Sc2Hf4ZrNbN8 in P4/mmm | ML-DFT-r2SCAN | estimated band-gap energy: 0.00 eV